Rough figures, taken from calculations and perturbed at random

approximate HSE06 run on alpha-CaF2, complex of oxygen in place of one fluorine atom and a calcium vacancy (remark: O_F–v_Ca can rearrange into a lower defect) finished: binding energy of the -2 complex = 0.47 eV
approximate HSE06 run on HfZrO4 [Pc], F on O's site next to Sr on Hf's site, an ordered alloy (remark: the host may rearrange around F_O–Sr_Hf(+2); the host may rearrange around Sr_Hf(+1)) finished: binding energy associated with F_O(+1) + Sr_Hf(+1) → F_O–Sr_Hf(+2) = 0.18 eV
approximate HSE06 run on wurtzite GaN, Al on Ga's site next to Be on Ga's site finished: complex binding energy for total charge 0 = 0.08 eV
approximate HSE06 run on wurtzite AlN [P63mc], O-on-N substitution and Ca occupying one Al site on neighbouring sites finished: charge-conserving binding energy for Ca_Al(-1) + O_N(+1) → Ca_Al–O_N(0) = 1.63 eV
approximate HSE06 run on germanium, complex of C occupying one Ge site and Sn substituting for Ge at nearest-neighbour separation finished: binding energy for E_F pinned at the conduction band's bottom = 0.18 eV
approximate HSE06 run on 4H-SiC [P63mc], Sc on Si's site next to vanadium (V, which isn't a vacancy) on Si's site finished: pairing energy for Sc_{Si}⁻ + vanadium_{Si}⁻ → (Sc_{Si}–vanadium_{Si})²⁻ (positive = bound) = -0.49 eV
approximate HSE06 run on low quartz (SiO2), complex of substitutional As on the Si sublattice and P on the Si site (remark: the host may rearrange around As_Si–P_Si(0)) finished: binding energy (positive if they attract) (between neutral defects) = 3.69 eV
approximate HSE06 run on monoclinic HfO2, Ba_Hf-Sr_Hf complex finished: binding energy (positive if they attract) (Ba_Hf(-2) + Sr_Hf(-2) → Ba_Hf–Sr_Hf(-4)) = -0.75 eV
approximate HSE06 run on rutile TiO2, complex of substitutional Al on the Ti site and a vacant O site at nearest-neighbour separation (remark: sensitive to the host's soft mode) finished: binding energy for E_F pinned at mid-gap = 0.25 eV
approximate HSE06 run on zinc-blende GaP, N_P-H_i pair finished: complex binding energy for total charge +1 = 1.1 eV
approximate HSE06 run on cubic diamond (C), oxygen on the carbon site beside boron in place of one carbon atom finished: binding energy of the pair in charge state -2 = 0.69 eV
approximate HSE06 run on InGaZnO4 [P2/m], single O interstitial immediately neighbouring Al at a site normally held by Zn, an ordered alloy finished: binding energy for Al_Zn(+1) + O_i(0) → Al_Zn–O_i(+1) = 0.15 eV